Compound, Space group, Case, Theory, Remark, Result
ErRuCo, "Imma, no. 74", -, ML-r²SCAN, -, heat of formation -0.28 eV per atom
Hf3Ag14Au4, "Pm-3m, no. 221", "neutral hafnium vacancy, Hf-rich limit", ML-r²SCAN, -, defect formation energy 1.34 eV
Sr2ZnTiS5, Cmc21, -, ML-r²SCAN, -, hole eff. mass 1.09 m_e
CaMg3SnN4, "Cm, no. 8", -, ML-r²SCAN, -, CBM effective mass 0.233 m_e
"amorphous Si–As–Se (26 at.% Si, 27 at.% As and 47 at.% Se)", -, -, ML-r2SCAN+rVV10, a learned potential made the glass, energy of formation -0.21 eV per atom
bcc Mo, -, Al as a dilute alloying solute, ML-r²SCAN, -, enthalpy of solution from the pure element -0.65 eV
Li2Hf2IrPtAlSn, "I212121, no. 24", -, ML-r²SCAN, -, heat of formation -0.86 eV per atom
"amorphous silicon lanthanum niobium oxide (La/(Si+La+Nb) = 0.17, Nb/(Si+La+Nb) = 0.07)", -, -, ML-r²SCAN, a learned potential made the glass, ΔE_f -3.04 eV per atom
TlYS2, P-3m1, at 300 K, ML-r2SCAN+rVV10, -, monoisotopic lattice thermal conductivity 1.89 W/(m·K)
Ti4ZnC2Bi, "P-6m2, no. 187", "neutral carbon vacancy, C-rich limit", ML-r²SCAN, -, defect formation energy 3.17 eV
La2Ni3RuP4(001) slab, "P-4m2, no. 115", -, ML-r²SCAN, -, surface energy per unit area 1.36 J m-2
"amorphous aluminum hafnium zirconium oxide (Hf/(Al+Hf+Zr) = 0.31, Zr/(Al+Hf+Zr) = 0.18)", -, -, ML-r2SCAN+rVV10, a learned potential made the glass, density 5.95 g/cm^3